# Predictions of a model fitted to DFT (not first-principles results)

Formula & Method & Remark & Static relative permittivity ε$_r$ \\
\hline
amorphous Fe66Hf34 oxynitride with 10% N & ML-r2SCAN & a learned potential made the glass & 17.8 \\
amorphous Hf72Si23La5 oxide & ML-r2SCAN & a learned potential made the glass & 14.9 \\